Machine-learning estimates, not calculations

formula  symmetry  system  theory  remark  result
HfO2  Pca21  Lu at a Hf site paired with a Ni atom at an interstitial site  estimated HSE06  shallow levels aren't counted  transition level above valence band (+1/0) 2.55 eV
α-Al2O3  R-3c  nearest-neighbour pair of Be at a site normally held by Al and the Al vacancy  ML-HSE06  shallow levels aren't counted  thermodynamic charge transition level (0/-1) from the valence band 1.48 eV
wurtzite GaN  -  La on Ga's site next to Zn on Ga's site  ML-predicted HSE06  shallow levels aren't counted  thermodynamic charge transition level (+1/0) from the valence band 0.1 eV
wurtzite AlN  -  Sn at a site normally held by Al and the B-on-Al substitution on neighbouring sites  ML-estimated HSE06  shallow levels aren't counted  +1/-1 charge-state transition energy above the VBM 4.27 eV
β-Ga2O3  C2/m  1NN complex of the Mn interstitial with a single F interstitial  surrogate HSE06  shallow levels aren't counted  +2/+1 thermodynamic level (from VBM) 1.54 eV